Surrogate-model predictions

Within estimated HSE06, La on Hf's site next to interstitial Fe in HfO2 (space group Pca21) (remark: shallow levels aren't counted) is found to have a transition level above valence band (+3/+2) of 1.19 eV.
Within ML-estimated HSE06, Cl on C's site next to Ti on Si's site in 4H-SiC (space group P63mc) (remark: shallow levels aren't counted) is found to have a transition level above valence band (0/-1) of 2.73 eV.
Within ML-predicted HSE06, interstitial N next to interstitial O in wurtzite GaN (space group P63mc) is found to have a binding energy (positive if they attract) (N_i(-1) + O_i(0) → N_i–O_i(-1)) of 1.45 eV.
Within ML-HSE06, N at the O position neighboring Ga at the Al position (NO–GaAl) in sapphire (Al2O3) (remark: shallow levels aren't counted) is found to have a transition level below conduction band (+1/0) of 6.77 eV.
Sn at the Zr position neighboring Re at the Zr position (SnZr–ReZr) in baddeleyite (ZrO2) was studied in estimated HSE06, where its binding energy (positive if they attract) (Re_Zr(-1) + Sn_Zr(-2) → Re_Zr–Sn_Zr(-3)) equals -0.14 eV.